# Predictions of a model fitted to DFT for known or invented materials (not first-principles results)

ML-r2SCAN run on WMoO6 in Amm2, Mo and W on each other's sites, charge: 0 finished: site-exchange energy for two neighboring atoms = 0.0 eV
ML-r2SCAN run on orthorhombic ScHoGe in Pnma, Ge–Ho exchange defect, charge: 0 finished: site-exchange energy for two neighboring atoms = 3.7 eV
ML-r2SCAN+rVV10 run on Li2Mn2O7 in C2/c, Mn and O on each other's sites, charge: 0 finished: site-exchange energy for two neighboring atoms = 4.6 eV
ML-r2SCAN run on cubic Al₉Ga₃As₂O₂₂ in P-43m, Ga–Al exchange defect, charge: 0 finished: site-exchange energy for two neighboring atoms = -0.4 eV
ML-r2SCAN run on monoclinic La₂Ag₄GaAl₃ in C2/m, Al–Ag exchange defect, charge: 0 finished: site-exchange energy for two neighboring atoms = -0.1 eV
ML-r2SCAN+rVV10 run on orthorhombic SrLaCuTe₂Se in Cmcm, Te–Sr exchange defect, charge: 0 finished: site-exchange energy for two neighboring atoms = 4.4 eV
ML-r2SCAN run on cubic Nb₃Ge₂C in P4₁32, Ge–Nb exchange defect, charge: 0 finished: site-exchange energy for two neighboring atoms = 3.9 eV
ML-r2SCAN run on Fe2As2Se6 in P21/c, As and Se on each other's sites, charge: 0 finished: site-exchange energy for two neighboring atoms = 1.3 eV
ML-r2SCAN run on SrCaSiO4 in Pnma, Sr and Ca on each other's sites, charge: 0 finished: site-exchange energy for two neighboring atoms = 0.5 eV
ML-r2SCAN run on Hf2NiPt in P21/m, Pt and Hf on each other's sites, charge: 0 finished: site-exchange energy for two neighboring atoms = 3.3 eV
ML-r2SCAN run on tetragonal TiGeO₄ in I4₁md, Ge–Ti exchange defect, charge: 0 finished: site-exchange energy for two neighboring atoms = -0.2 eV
ML-r2SCAN run on tetragonal Hf₂Pt₂InBi in I-42d, Hf–Pt exchange defect, charge: 0 finished: site-exchange energy for two neighboring atoms = 5.2 eV
ML-r2SCAN run on monoclinic Ag₂HgPbSe₄ in Cc, Ag–Hg exchange defect, charge: 0 finished: site-exchange energy for two neighboring atoms = 0.0 eV
ML-r2SCAN run on MnCo12B6 in R-3m, B and Co on each other's sites, charge: 0 finished: site-exchange energy for two neighboring atoms = 2.3 eV
ML-r2SCAN run on orthorhombic Nb₈VGa₂Co in Pma2, gallium–vanadium anti-site defect pair, charge: 0 finished: site-exchange energy for two neighboring atoms = 0.1 eV
ML-r2SCAN run on LaGd3Co2 in Imma, Gd and Co on each other's sites, charge: 0 finished: site-exchange energy for two neighboring atoms = 2.2 eV
ML-r2SCAN run on tetragonal Sr₂ZnSi₂OS₆ in P-42₁m, Si–Zn exchange defect, charge: 0 finished: site-exchange energy for two neighboring atoms = 2.5 eV
ML-r2SCAN run on tetragonal HoPdSb₂ in P4/nmm, Pd–Sb exchange defect, charge: 0 finished: site-exchange energy for two neighboring atoms = 2.1 eV
ML-r2SCAN run on monoclinic Cu₂HfS₃ in C2/m, Cu–Hf exchange defect, charge: 0 finished: site-exchange energy for two neighboring atoms = 1.9 eV
ML-r2SCAN run on Sr2SnGeP4 in I-4, Ge and Sn on each other's sites, charge: 0 finished: site-exchange energy for two neighboring atoms = 0.3 eV
ML-r2SCAN run on tetragonal N₂Pd in I4/mmm, Pd–N exchange defect, charge: 0 finished: site-exchange energy for two neighboring atoms = 3.7 eV
ML-r2SCAN run on CrRuO4 in P21/c, Cr and Ru on each other's sites, charge: 0 finished: site-exchange energy for two neighboring atoms = 0.1 eV
ML-r2SCAN run on tetragonal DyBiO₂F₂ in P-4m2, Bi–Dy exchange defect, charge: 0 finished: site-exchange energy for two neighboring atoms = 0.0 eV
ML-r2SCAN run on rhombohedral Co₁₀Ni₃Si₃₀ in R-3m, Co–Ni exchange defect, charge: 0 finished: site-exchange energy for two neighboring atoms = -0.1 eV
ML-r2SCAN run on hexagonal Ba₃CaTi₄Si₁₂O₃₆ in P-6c2, Si–Ti exchange defect, charge: 0 finished: site-exchange energy for two neighboring atoms = 1.8 eV
ML-r2SCAN run on orthorhombic Sr₂Bi₂O₅ in Pnma, Bi–Sr exchange defect, charge: 0 finished: site-exchange energy for two neighboring atoms = 1.6 eV
ML-r2SCAN run on monoclinic RhTaO₄ in P2/c, Ta–Rh exchange defect, charge: 0 finished: site-exchange energy for two neighboring atoms = 0.9 eV
ML-r2SCAN run on hexagonal rhodium aluminide in P6₃/mmc, Al–Rh exchange defect, charge: 0 finished: site-exchange energy for two neighboring atoms = 2.9 eV
ML-r2SCAN run on monoclinic La₂Cu₂P₃ in C2/m, P–La exchange defect, charge: 0 finished: site-exchange energy for two neighboring atoms = 5.2 eV
ML-r2SCAN run on orthorhombic Ba₂TaN₃ in Cmce, Ba–Ta exchange defect, charge: 0 finished: site-exchange energy for two neighboring atoms = 4.7 eV
ML-r2SCAN+rVV10 run on trigonal Nb₂CS₂ in P-3m1, C–S exchange defect, charge: 0 finished: site-exchange energy for two neighboring atoms = 4.2 eV
ML-r2SCAN run on tetragonal Fe₃Co₄Rh in P4/mbm, Co–Rh exchange defect, charge: 0 finished: site-exchange energy for two neighboring atoms = -0.1 eV